At the ML-DD-RSH-CAM with spin-orbit coupling level, In4Ge4Sn4AsP3 (Cm) shows an estimated Eg of 0.40 eV.
At the ML-r²SCAN+rVV10 level, a SnTiO2F4(001) slab (P-1) shows a surface formation energy of 0.35 J/m^2.
According to an ML model of a calculation of effective masses (r²SCAN on HSE06's structure, without spin-orbit coupling), Ba9Te4P6S18O2 (P21/m) has an average hole effective mass of 1.37 m0.
At the ML-r2SCAN level, a film of ScAs on Ge(001) shows an interface energy E_int of 0.97 J/m^2.
At the ML-r2SCAN level, Zn7Rh (Fm-3m) shows a bulk elastic modulus of 122 GPa.
According to ML-r²SCAN+rVV10 with HSE06 band edges, the hexagonal Ru(10-11)/stannite-type Cu2CdSnTe4(101) contact (remark: this method failed a lab check) has an electron barrier height of 0.16 eV.
At the ML-r²SCAN+rVV10 level, amorphous Si66Al34 oxynitride with 20% N (remark: a learned potential made the glass) shows a ρ of 2.66 g cm⁻³.
According to ML-r²SCAN+rVV10 with HSE06 band edges, monolayer MoSe2 on a Zn(10-10) electrode (remark: this method failed a lab check) has an electron barrier height of 0.71 eV.
At the ML-RPBE level, a MoTi3C4(201) slab (Cmmm) shows a H adsorption energy (RPBE) of -0.05 eV.
According to ML-r2SCAN, an Au19As2(12-31) slab (P-3) has a work function φ of 5.08 eV.
At the ML-r²SCAN+rVV10 level, a W2Al2Ca3SrO12(120) slab (P2221) shows a surface formation energy of 1.63 J/m^2.
According to ML-r²SCAN with HSE06 band edges, a film of Pt2Si on 6H-SiC(0001) (remark: this method failed a lab check) has an electron barrier height of 1.54 eV.
According to ML-r²SCAN with HSE06 band edges, Ni3Sb on Si(001), with segregated Hf (remark: this method failed a lab check) has an electron barrier height of 0.44 eV.
According to ML-r2SCAN, Al5As2PSe3 (Pmm2) has an effective mass of holes of 0.90 m0.
According to ML-r²SCAN+rVV10, L12 ScRh3(100) deposited on orthorhombic Ag2GeO3(001) (remark: this method failed a lab check) has a separation work of 3.12 J/m^2.
According to ML-r2SCAN, neutral Va_S in Er3SmS6 (P21/m) (sulfur-rich environment) has a defect formation enthalpy ΔHf of 3.65 eV.